Approximate values: calculated results with some random noise added.

We report the approximate HSE06 association energy (neutral defects, positive if bound) for a C–As defect pair (C_i–As_C) in cubic diamond (carbon) as 5.40 eV.
For Cu migration by the vacancy mechanism in Ta (Im-3m, bcc, on Ta's site, paired with a vacancy of Ta), approximate r2SCAN gives the vacancy formation energy as about 3.1 eV.
Within approximate r2SCAN, the upper limit of the migration energy within the (0 1 0) plane for interstitial C (C_i) diffusion in ordered ferroelectric Hf0.5Zr0.5O2 (-2 charge state) comes to 1.6 eV.
With approximate r2SCAN+rVV10, the work per unit area to separate the interface into two free surfaces for the hexagonal Ti2InN(0001)/monoclinic TaSe3(10-1) interface is 2.65 J/m^2.
The predicted migration barrier for 3D percolation for vacancy-assisted diffusion of substitutional As on Ge sites in diamond-cubic germanium (-2 charge state, unpaired electrons: 1) (remark: At the lowest form or the saddle a carrier is only weakly bound, and spreads over much of the supercell; The program warned of excitonic_instability at the lowest form or on the highest hop, so an electronic state may not be the lowest), using approximate r2SCAN, is about 0.5 eV.
Checked the approximate PBE0 (-1/-2) charge transition level above the VBM for a vacancy–Zr defect pair (v_O–Zr_Sc) in cubic scandium sesquioxide (Ia-3) and got 5.68 eV.
The approximate HSE06 + SOC result for the barrier height for holes going from the first layer to the second layer of Cd0.5625Mg0.4375Se0.75Te0.25/CdSe on CdSe0.8125Te0.1875(110) is about 0.14 eV.
For a Ga–Au defect pair (Ga_Si–Au_Si) in c-elemental silicon, approximate HSE06 gives the (0/-1) charge transition level below the CBM as about 0.62 eV.
